Rough figures, taken from calculations and perturbed at random.

We consider vacancy-mediated carbon diffusion on the nitrogen sublattice in wurtzite AlN (P6<sub>3</sub>mc, No. 186, q=+2), for which the approximate r2SCAN upper bound on the migration barrier (in all three dimensions) is about 3.7 eV.
Estimated upper bound on the migration barrier (in all three dimensions) for zirconium interstitial migration in β-Ga<sub>2</sub>O<sub>3</sub> (C2/m, No. 12, q=+4) (remark: In r2SCAN a form with the displaced host atom further from the guest, or the host further rearranged, lies up to 0.2 eV below the lowest compact form) (approximate r2SCAN): 1.98 eV.
With exchange and correlation described by approximate r2SCAN, the upper bound on the migration barrier (in all three dimensions) for tin interstitial migration in orthorhombic YF<sub>3</sub> (Pnma, No. 62, q=+4) is about 1.8 eV.
Using approximate r2SCAN, we find that the upper bound on the migration barrier (within the (1 0 0) plane) for vacancy-mediated lanthanum diffusion on the aluminum sublattice in θ-Al<sub>2</sub>O<sub>3</sub> (C2/m, No. 12, q=-3) (remark: The r2SCAN search in the smaller supercell gave a path whose top lies 0.3 eV above this path's highest saddle in that same cell) is about 3.84 eV.
For vacancy-mediated titanium diffusion on the beryllium sublattice in wurtzite BeO (P6<sub>3</sub>mc, No. 186, q=0), the upper bound on the migration barrier (in all three dimensions) at the approximate r2SCAN level of theory is 3.02 eV.
For the upper bound on the migration barrier (within the (0 0 1) plane) for molybdenum interstitial migration in rutile GeO<sub>2</sub> (P4<sub>2</sub>/mnm, No. 136, q=+5, unpaired electrons: 1) (remark: r2SCAN's barrier changed by +0.49 eV from the smaller supercell to the larger, so it may not be converged in the cell's size), the approximate r2SCAN value is about 2.94 eV.
The approximate r2SCAN result for the upper bound on the migration barrier (in all three dimensions) of vacancy-mediated niobium diffusion on the tin sublattice in rutile SnO<sub>2</sub> (P4<sub>2</sub>/mnm, No. 136, q=-3) is 4.9 eV.
In approximate r2SCAN, the upper bound on the migration barrier (in all three dimensions) associated with vacancy-mediated nitrogen diffusion on the oxygen sublattice in garnet Y<sub>3</sub>Al<sub>5</sub>O<sub>12</sub> (Ia-3d, No. 230, q=-1) (remark: At the highest saddle the closed shell isn't the lowest electronic state) is about 3.50 eV.
Here the upper bound on the migration barrier (in all three dimensions) for Li migration by the interstitial mechanism in ZrO2 (P21/c, monoclinic, charge +1) is given by approximate r2SCAN as 2.07 eV.
Approximate r2SCAN puts the upper bound on the migration barrier (in all three dimensions) for zinc interstitial migration in zircon-type ZrSiO<sub>4</sub> (I4<sub>1</sub>/amd, No. 141, q=+2) at 2.39 eV.
We report the approximate r2SCAN upper bound on the migration barrier (in all three dimensions) for copper interstitial migration in α-quartz SiO<sub>2</sub> (P3<sub>2</sub>21, No. 154, q=+1) as about 0.8 eV.
Within the approximate r2SCAN approximation, the upper bound on the migration barrier (in all three dimensions) for hafnium interstitial migration in ordered zinc-blende In<sub>0.5</sub>Ga<sub>0.5</sub>As (P-4m2, No. 115, q=+2) takes the value 1.1 eV.
The upper bound on the migration barrier (in all three dimensions) for boron interstitial migration in rutile TiO<sub>2</sub> (P4<sub>2</sub>/mnm, No. 136, q=+3), according to approximate r2SCAN, is 1.78 eV.
The approximate r2SCAN data give the upper bound on the migration barrier (in all three dimensions) for Ti migration by the interstitial mechanism in HfZrO4 (Pc, ordered ferroelectric, charge +4) (remark: The lowest form's or the saddle's largest moves, in the smaller cell and then in HSE06, add up to over 0.8 Å, so HSE06's value is less sure) as about 2.6 eV.
Approximate r2SCAN | vacancy-mediated carbon diffusion on the oxygen sublattice in monoclinic HfO<sub>2</sub> (P2<sub>1</sub>/c, No. 14, q=0) | upper bound on the migration barrier (within the (1 0 0) plane) | 2.8 eV
Result for Li migration by the interstitial mechanism in AlN (P63mc, wurtzite, charge +1), approximate r2SCAN level, upper bound on the migration barrier (in all three dimensions): about 1.66 eV.
The upper bound on the migration barrier (in all three dimensions) that approximate r2SCAN assigns to Cu migration by the interstitial mechanism in LiTaO3 (R3c, rhombohedral, charge +1) is about 1.0 eV.
The upper bound on the migration barrier (in all three dimensions) that approximate r2SCAN assigns to W migration by the vacancy mechanism in GeO2 (P42/mnm, rutile, on Ge's site, paired with a vacancy of Ge, charge -2) is about 5.4 eV.
